ML estimates (not first-principles results).

ordered Tl3CdI1.5Cl3.5 (Pca2_1, no. 29) by ML-r2SCAN+rVV10 → estimated least direct gap 2.80 eV